Estimates, from a fitted model

For each compound: ML-estimated bandgap [eV]; ML-estimated melting temperature [K]; ML-estimated enthalpy of formation [eV per atom]
AlAgP2S6 is 2.8 931 -0.57
Tl2Cu2SnS2.8Se1.2 is 1.2 917 -0.38
Nd2CuIrSe6 is 0.77 1537 -1.21
Ba2BSbO6 is 4.0 1864 -2.74
RbHfCuS3 is 1.6 1388 -1.46
Ta3KSe2O12 is 4.0 1360 -2.29
Sb0.5Hf0.5N0.93O1.07 is 2.5 1389 -1.52
VFe0.98Cr0.07Sb is 0.40 1565 -0.22
BiFe0.99Ni0.01O3 is 2.3 1324 -1.47
LiCd2.8Cu1.2Ga5Se12 is 1.9 1196 -0.75
GaErO3 is 4.9 2126 -3.14
YNi0.08Zn2.92N3 [P63/mmc] is 1.8 1699 -0.70
CdAu2Se4O16 is 2.6 694 -0.67
ZrSr2Si2O8 [No. 35] is 6.2 1997 -3.46
Ba0.85Zn0.15Cu2SnSe4 is 1.5 1119 -0.79
PtCa2F2 is 2.1 1523 -2.82
Cu1.99Zn1.03Sn0.792Ge0.198Se4 is 1.1 1114 -0.48
VNb6Cs2Cl18 is 1.1 944 -1.67
NaHBe0.1S0.9 is 4.2 694 -0.84
CuNbCs2O4 is 3.1 1204 -2.15
CaZnCl4 is 6.4 755 -2.08
Ga4MgSb4S is 1.0 1059 -0.39
Rb0.9K0.1Ag5P2S8 is 2.6 955 -0.45
BaEu2Ti3O10 is 2.7 1976 -3.46